Estimated by a model fitted to DFT

HfO2 (Pca21), Ru migration by the interstitial mechanism, polar orthorhombic, charge +1 | ML-estimated HSE06 | migration barrier 2.63 eV
GaAs (F-43m), Cu migration by the interstitial mechanism, zinc-blende, charge 0 | ML-predicted HSE06 | migration barrier 0.31 eV
fluorite-type calcium fluoride, arsenic interstitial migration, singly positive | ML-HSE06 | migration barrier 1.24 eV
zinc-blende ZnS, beryllium interstitial migration, doubly positive | ML-estimated HSE06 | migration barrier 0.83 eV
rhombohedral yttrium oxyfluoride, hafnium interstitial migration, doubly positive | surrogate r2SCAN | migration barrier 1.87 eV
wurtzite zinc(II) oxide, indium interstitial migration, triply positive | estimated r2SCAN | migration barrier 1.13 eV
zinc-blende cadmium telluride, tungsten interstitial migration, singly positive | ML-HSE06 | migration barrier 1 eV
bixbyite yttria, boron interstitial migration, triply positive | ML-predicted HSE06 | migration barrier 1.96 eV
3C-silicon carbide, phosphorus interstitial migration, singly positive | ML-r2SCAN | migration barrier 1.89 eV
zinc-blende boron arsenide, boron-vacancy-assisted migration of boron-site titanium, doubly negative | surrogate r2SCAN | migration barrier 3.7 eV
rock-salt tantalum monocarbide, tantalum-vacancy-assisted migration of tantalum-site zinc | surrogate r2SCAN | migration barrier 4.22 eV
zinc-blende ZnTe, zinc-vacancy-assisted migration of zinc-site molybdenum, net charge 0 | ML-r2SCAN | migration barrier 1.59 eV
corundum aluminum oxide, oxygen-vacancy-assisted migration of oxygen-site bromine, singly positive | ML-estimated HSE06 | migration barrier 4.73 eV
tetragonal stannous oxide, silicon interstitial migration, net charge 0 | ML-estimated HSE06 | migration barrier 0.91 eV
AlN (P63mc), Br migration by the vacancy mechanism, wurtzite, on N's site, paired with a vacancy of N, charge +1 | ML-predicted r2SCAN | migration barrier 4.97 eV
rutile stannic oxide, tin-vacancy-assisted migration of tin-site arsenic, triply negative | ML-predicted r2SCAN | migration barrier 2.71 eV
WC-type tantalum mononitride, nitrogen-vacancy-assisted migration of nitrogen-site tungsten | ML-r2SCAN | migration barrier 5 eV
MoS2 (P63/mmc), Pt migration by the interstitial mechanism, bulk 2H, charge +1 | ML-predicted r2SCAN | migration barrier 0.86 eV
diamond-cubic silicon, antimony interstitial migration, singly negative | ML-estimated r2SCAN | migration barrier 0.83 eV
diamond-cubic carbon, antimony interstitial migration, singly negative | ML-predicted r2SCAN | migration barrier 5.8 eV
bixbyite scandia, scandium-vacancy-assisted migration of scandium-site iron, triply negative | ML-r2SCAN | migration barrier 2.29 eV
tetragonal zirconium dioxide, oxygen-vacancy-assisted migration of oxygen-site carbon, net charge 0 | estimated r2SCAN | migration barrier 2.23 eV
bixbyite indium(III) oxide, silver interstitial migration, doubly positive | estimated HSE06 | migration barrier 0.75 eV
α-quartz germania, boron interstitial migration, singly negative | ML-r2SCAN | migration barrier 2.18 eV